Estimated by a model fitted to DFT

CuAl(11-2) [C2/m]/YZn(110) [Pm-3m] interface by estimated r2SCAN+rVV10 → interfacial work of separation 2.79 J/m²
Hf<sub>3</sub>AlN(001) [Cmcm]/Ti<sub>3</sub>Ge(101) [I-4] interface by estimated r2SCAN+rVV10 → interfacial work of separation 3.72 J/m²
ScPd<sub>3</sub>(100) [Pm-3m]/Ag<sub>3</sub>Sn(100) [Pmmn] interface by estimated r2SCAN+rVV10 → interfacial work of separation 2.67 J/m²
TmMg(110) [Pm-3m]/Ti<sub>5</sub>Te<sub>4</sub>(110) [I4/m] interface by estimated r2SCAN+rVV10 → interfacial work of separation 1.55 J/m²
vanadium(110) [Im-3m]/Sr<sub>3</sub>As<sub>4</sub>(010) [Fdd2] interface by estimated r2SCAN+rVV10 (remark: this method failed a lab check: work of separation) → interfacial work of separation 2.75 J/m²
Pnma PtSi(101) on Fm-3m Fe3Al(111) by estimated r2SCAN+rVV10 → interfacial work of separation 3.76 J/m²
C2/m Pt3Si(11-1) on I4/mmm Sr4As2O(001) by estimated r2SCAN+rVV10 (remark: this method failed a lab check: work of separation) → interfacial work of separation 1.92 J/m²
Cu<sub>6</sub>Sn<sub>5</sub>(110) [C2/c]/scandium monogermanide (001) [Cmcm] interface by estimated r2SCAN+rVV10 → interfacial work of separation 2.1 J/m²